A machine-learned model estimated all of the following values to approximate the stated functional; they are not calculations or measurements. Some random noise has been added.

With ML-HSE06, the total binding energy (neutral cluster relative to all its separate neutral parts, positive if bound) for the dopant-decorated vacancy Sb2In2V in Si (Fd-3m) is 6.63 eV.
In ML-HSE06, the sequential binding energy (energy with which the preformed neutral cluster holds one further neutral interstitial) associated with the vacancy-dopant cluster AsV in germanium with a single Ru interstitial attached is 4.00 eV.
Question: For a single Mg atom replacing Si in the first coordination shell of a single Ca atom replacing Si in SiGe, what is the neutral-pair binding energy in ML-HSE06? Answer: 0.77 eV.
Density functional theory with ML-HSE06 puts the total complex binding energy (summed formation energies of the neutral constituents minus that of the neutral cluster) for the vacancy-dopant cluster Zn3SeV in Ge at 5.33 eV.
In ML-HSE06, the neutral-pair binding energy associated with the Y_Ge substitutional defect and one B atom in an interstitial position side by side in Ge (Fd-3m) is 3.5 eV.
With ML-HSE06, the defect binding energy (pair and separate parts all uncharged, positive means bound) for Re at a site normally held by Ge and Cl at an interstitial site side by side in germanium is 1.0 eV.
For Be substituting for Si and a vacancy on the Ge sublattice side by side in SiGe, ML-HSE06 gives the binding energy (separated minus paired, all defects neutral) as 0.7 eV.
This section concerns germanium containing one Zr atom in an interstitial position attached to a vacancy decorated with three Te on adjacent substitutional sites (remark: all defects neutral), whose interstitial-to-cluster binding energy in ML-HSE06 is 1.9 eV.
